Learned estimates of DFT results for real and hypothetical materials (not simulated directly).

| Crystal | Symmetry | Functional | Static dielectric constant κ |
|---|---|---|---|
| Rb9Ca3Mn6Fe2F33 | P-1 | ML-r2SCAN+U and HSE06 | 9 |
| SrCu(CO3)F2 | Pbcm | ML-r2SCAN and HSE06 | 9 |